Estimates for ideal, clean interfaces

Ag₂BaSnSe₄(001) [I222]/SnSb₂Te₄(0001) [R3̄m] | ML-estimated r2SCAN+rVV10 | work of separation per unit area 0.25 J m-2
Pd₃Te₂(110) [Cmcm]/Mg₂Si(111) [Fm3̄m] | ML-estimated r2SCAN+rVV10 (remark: this method failed a lab check: work of separation) | work of separation per unit area 1.63 J m-2
P4/nmm HfSiS(001) on Pm-3m Ni3Si(110) | ML-estimated r2SCAN+rVV10 | work of separation per unit area 2.26 J m-2
Pm-3m FeNi3(100) on I-42m Cu2CdSnS4(001) | ML-estimated r2SCAN+rVV10 (remark: this method failed a lab check: work of separation) | work of separation per unit area 2.66 J m-2
ZrS₃(001) [P2₁/m]/BaF₂(110) [Fm3̄m] | ML-estimated r2SCAN+rVV10 | work of separation per unit area 0.27 J m-2
Rh(111)/Al-terminated LiAlO₂(101) (γ-LiAlO2 structure) | ML-estimated r2SCAN+rVV10 (remark: this method failed a lab check: a work of adhesion's change between two substrates) | interface separation energy 1.56 J m-2
SrBiO₃(011) [P2₁/c]/TcP₃(100) [Pnma] | ML-estimated r2SCAN+rVV10 | work of separation per unit area 1.73 J m-2
Ti₃B₄(001) [Immm]/ZnS(110) [F4̄3m] | ML-estimated r2SCAN+rVV10 (remark: this method failed a lab check: work of separation) | work of separation per unit area 1.71 J m-2
MgAu(111) [Pm3̄m]/ZrNi₃(0001) [P6₃/mmc] | ML-estimated r2SCAN+rVV10 | work of separation per unit area 2.73 J m-2
Fm-3m YB12(100) on Fd-3m C(110) | ML-estimated r2SCAN+rVV10 (remark: this method failed a lab check: work of separation) | work of separation per unit area 5.41 J m-2
V₂C(010) [Pbcn]/AuZn(111) [Pm3̄m] | ML-estimated r2SCAN+rVV10 | work of separation per unit area 3.14 J m-2
Ni₃N(0001) [P6₃22]/LaH₂(111) [Fm3̄m] | ML-estimated r2SCAN+rVV10 | work of separation per unit area 2.87 J m-2
ZrS(001) [P4/nmm]/RbO(013) [Immm] | ML-estimated r2SCAN+rVV10 (remark: this method failed a lab check: work of separation) | work of separation per unit area 0.25 J m-2
LaCu₂(101̄1) [P6/mmm]/Cu₃Ge(001) [Pmmn] | ML-estimated r2SCAN+rVV10 | work of separation per unit area 2.49 J m-2
InGaSb₂(112) [P4̄m2] [zincblende (110)]/CaCl₂(110) [Pnnm] | ML-estimated r2SCAN+rVV10 | work of separation per unit area 0.24 J m-2
MgAu(100) [Pm3̄m]/Zr₅Al₃C(101̄0) [P6₃/mcm] | ML-estimated r2SCAN+rVV10 | work of separation per unit area 2.95 J m-2
LaVO₄(001) [P2₁/c]/Ba₂ZrS₄(001) [I4/mmm] | ML-estimated r2SCAN+rVV10 | work of separation per unit area 0.8 J m-2
PtGe₂(110) [Pnnm]/LaGa₂(101̄1) [P6/mmm] | ML-estimated r2SCAN+rVV10 | work of separation per unit area 1.76 J m-2
HfRu(111) [Pm3̄m]/K₂Te(111) [Fm3̄m] | ML-estimated r2SCAN+rVV10 (remark: this method failed a lab check: work of separation) | work of separation per unit area 0.96 J m-2
TiSe₂(0001) [P3̄m1]/Nb(111) [Im3̄m] | ML-estimated r2SCAN+rVV10 | work of separation per unit area 2.3 J m-2
InNbO₄(110) [P2/c]/CaCl₂(110) [Pnnm] | ML-estimated r2SCAN+rVV10 | work of separation per unit area 0.53 J m-2
ZrN(100) [Fm3̄m]/Ag₂GeO₃(001) [P2₁2₁2₁] | ML-estimated r2SCAN+rVV10 (remark: this method failed a lab check: work of separation) | work of separation per unit area 2.13 J m-2
Ca₄Bi₂O(001) [I4/mmm]/SrS(100) [Fm3̄m] | ML-estimated r2SCAN+rVV10 | work of separation per unit area 0.41 J m-2
P6/mmm LaCu2(10-11) on P4/mmm Sr2Nb5O9(001) | ML-estimated r2SCAN+rVV10 | work of separation per unit area 1.64 J m-2
TiB₂(101̄1) [P6/mmm]/Bi₂O₂Se(101) [I4/mmm] | ML-estimated r2SCAN+rVV10 (remark: this method failed a lab check: work of separation) | work of separation per unit area 0.82 J m-2
I4/mmm In(101) on I4/mmm TiGa3(001) | ML-estimated r2SCAN+rVV10 | work of separation per unit area 1.92 J m-2
PtGe₂(010) [Pnnm]/ZrO₂(001) [P4₂/nmc] | ML-estimated r2SCAN+rVV10 (remark: this method failed a lab check: work of separation) | work of separation per unit area 0.85 J m-2
Pnma MoGe2(001) on P-3m1 CaCd2Sb2(0001) | ML-estimated r2SCAN+rVV10 (remark: this method failed a lab check: work of separation) | work of separation per unit area 1.56 J m-2
Na(110) [Im3̄m]/MgMoN₂(0001) [P6₃/mmc] | ML-estimated r2SCAN+rVV10 (remark: this method failed a lab check: work of separation) | work of separation per unit area 1.22 J m-2
Sc₂Si₂O₇(010) [C2/m]/SnSe₂(0001) [P3̄m1] | ML-estimated r2SCAN+rVV10 | work of separation per unit area 0.41 J m-2
SrNbO₃(100) [Pnma]/Zr₅Al₃C(101̄0) [P6₃/mcm] | ML-estimated r2SCAN+rVV10 | work of separation per unit area 2.12 J m-2
Li(110) [Im3̄m]/Cu₂CdSiSe₄(010) [Pmn2₁] | ML-estimated r2SCAN+rVV10 (remark: this method failed a lab check: work of separation) | work of separation per unit area 0.92 J m-2